# Output of a DFT surrogate for real and hypothetical materials (not first-principles results)

We ran ML-r2SCAN meta-GGA on the Mo$_2$C/ZnO(000-1) contact and found that its specific interfacial energy is 0.25 J m⁻².
We ran ML-r2SCAN meta-GGA on BaLa$_2$Sn$_3$Ir$_2$Au [Pm-3] and found that its shear modulus is 33.1 GPa.
We ran ML-HSE06 hybrid DFT on a (111) slab of BaCoPbS$_3$ [P-1] (from the bulk band edges) and found that its ionization potential is 5.09 eV.
We ran ML-HSE06+SOC on In0.0625Ga0.9375P/In0.125Ga0.875P on GaAs(001) (remark: this method failed a lab check) and found that its barrier height for electrons going from In$_{0.0625}$Ga$_{0.9375}$P to In$_{0.125}$Ga$_{0.875}$P is 0.06 eV.